formula  symmetry  case  theory  remark  result
Mg9In6IF27  R3m  -  ML-r2SCAN+rVV10  -  electron effective mass m* 1.45 m0
Pd  -  Ru as a dilute alloying solute  ML-r²SCAN  -  ΔH_sol (elemental solute reference) 0.49 eV
RbMg2AtH6Ru  #225  at 300 K  ML-r²SCAN  -  isotopically pure κ_ph 2.56 W/m·K
Fm-3m YSe(100) on P63/mmc MoS2(0001)  -  -  ML-r2SCAN+rVV10 with HSE06 band edges  this method failed a lab check  E_c − E_F at the interface 0.41 eV
Rh(001)–MgGa2O4(001) (spinel type) interface  -  -  ML-r2SCAN+rVV10 with HSE06 band edges  -  E_c − E_F at the interface 1.86 eV
CdCrO4  C2/m  -  ML-r²SCAN  -  hole effective mass m_p* 3.6 m0
P4132 Ta3Al2C(100) on Pnnm RuSb2(010), fit 3  -  -  ML-r2SCAN+rVV10 with HSE06 band edges  this method failed a lab check  E_c − E_F at the interface -0.08 eV
Ca16As15VO48  #2  -  ML-r2SCAN+U  -  shear modulus μ 54 GPa